## In$_{0.5}$Ga$_{0.5}$As$_{0.3125}$P$_{0.6875}$–Al$_{0.5625}$Ga$_{0.4375}$As$_{0.6875}$Sb$_{0.3125}$ heterointerface on In$_{0.75}$Al$_{0.25}$As(001)
ML-HSE06 with spin–orbit coupling results
remark: this method failed a lab check
hole barrier from the first layer into the second: -0.19 eV

## Ba$_{2}$Cu$_{12}$Ni$_{3}$P$_{7}$ (Iba2, orthorhombic)
ML-r2SCAN+rVV10 results
formation energy: -0.39 eV/atom

## β-Ga$_{2}$O$_{3}$–β-(In$_{0.25}$Ga$_{0.75}$)$_{2}$O$_{3}$ heterointerface on β-Al$_{0.25}$In$_{0.5}$Ga$_{1.25}$O$_{3}$(010)
an ML model of a dielectric-dependent hybrid with spin–orbit coupling results
remark: this method failed a lab check
electron barrier from the first layer into the second: -0.33 eV

## monoclinic C₄H₄AgN₃O₂ (#5)
ML-r2SCAN+rVV10 results
mean electron effective mass: 3.8 m_e

## CSc (P6$_{3}$/mmc, hexagonal), (10-10) facet
ML-RPBE results
adsorption energy of HCOO by RPBE: -3.09 eV

## Bi$_{2}$GaKRb$_{2}$ (Ibam, orthorhombic)
ML-HSE06 hybrid DFT results
estimated band gap: 0.62 eV

## Ni$_{6}$O$_{8}$Pd (Fm-3m, cubic)
ML-r2SCAN meta-GGA results
hole mass: 1.98 m_e

## cubic GaP (110)/cubic Pr$_{2}$O$_{3}$ (110) heterointerface
ML-r2SCAN+rVV10 with HSE06 band edges results
remark: 4f levels left out
valence offset (film less substrate): 2.72 eV